Neural-network predictions for known or invented materials:

Nb3Ge/ZnTe(001) Schottky junction | ML-DFT (r2SCAN) | interface energy 0.83 J m⁻²
Sc3CoC4/GaSb(110) Schottky junction | ML-DFT (r2SCAN) | interface energy 0.18 J m⁻²
YTe/Si(001) Schottky junction, with segregated In | ML-DFT (r2SCAN) | interface energy 0.41 J m⁻²
α-FeSi2/GaN(000-1) Schottky junction | ML-DFT (r2SCAN) | interface energy 0.89 J m⁻²
ZrAg/AlP(001) Schottky junction | ML-DFT (r2SCAN) | interface energy -0.14 J m⁻²
PdZn/diamond(110) Schottky junction | ML-DFT (r2SCAN) | interface energy 4.82 J m⁻²
ZrSi2/AlN(10-10) Schottky junction | ML-DFT (r2SCAN) | interface energy 1.85 J m⁻²
V3Si/GaN(000-1) Schottky junction | ML-DFT (r2SCAN) | interface energy 0.95 J m⁻²
NbSi2/ZnSe(001) Schottky junction | ML-DFT (r2SCAN) | interface energy 1.45 J m⁻²
Zr2Ga/Si(001) Schottky junction, with segregated Mg | ML-DFT (r2SCAN) | interface energy -0.01 J m⁻²
YSb on O-terminated diamond(110) | ML-DFT (r2SCAN) | interface energy -2.21 J m⁻²
Li on ZnO(0001) | ML-DFT (r2SCAN) | interface energy -6.66 J m⁻²
MoNi4 on AlN(000-1) | ML-DFT (r2SCAN) | interface energy 2.64 J m⁻²
WB2/CdSe(0001) Schottky junction | ML-DFT (r2SCAN) | interface energy 1.56 J m⁻²
LaPd3 on β-Ga2O3(100) | ML-DFT (r2SCAN) | interface energy -1.08 J m⁻²
YIn3 on c-BN(001) | ML-DFT (r2SCAN) | interface energy 3.46 J m⁻²
CoSi/InAlP2(110) Schottky junction | ML-DFT (r2SCAN) | interface energy 1.78 J m⁻²
TaC/AlN(0001) Schottky junction | ML-DFT (r2SCAN) | interface energy 1.76 J m⁻²
Au3In/O-terminated diamond(111) Schottky junction | ML-DFT (r2SCAN) | interface energy -1.75 J m⁻²
ErAu2/ZnSe(110) Schottky junction | ML-DFT (r2SCAN) | interface energy -0.14 J m⁻²
HfRh/Si(001) Schottky junction, with segregated Pt | ML-DFT (r2SCAN) | interface energy -0.13 J m⁻²
HfGe2/3C-SiC(110) Schottky junction | ML-DFT (r2SCAN) | interface energy 1.99 J m⁻²
SrGe/AlSb(110) Schottky junction | ML-DFT (r2SCAN) | interface energy -0.16 J m⁻²
AuSb2/3C-SiC(001) Schottky junction | ML-DFT (r2SCAN) | interface energy 1.48 J m⁻²
ErZn12/InAlAs2(001) Schottky junction | ML-DFT (r2SCAN) | interface energy 0.55 J m⁻²
PdZn/GaN(000-1) Schottky junction | ML-DFT (r2SCAN) | interface energy 1.68 J m⁻²
ZrBi/InAlAs2(110) Schottky junction | ML-DFT (r2SCAN) | interface energy 0.24 J m⁻²
Cr on GaAs(110) | ML-DFT (r2SCAN) | interface energy 1.69 J m⁻²
Ta5Si3/GaN(0001) Schottky junction | ML-DFT (r2SCAN) | interface energy 2.12 J m⁻²
ZrGe2/AlN(0001) Schottky junction | ML-DFT (r2SCAN) | interface energy 1.76 J m⁻²
Ti5Si3 on BAs(001) | ML-DFT (r2SCAN) | interface energy 0.98 J m⁻²
Ti2Pd3/InP(001) Schottky junction | ML-DFT (r2SCAN) | interface energy -0.01 J m⁻²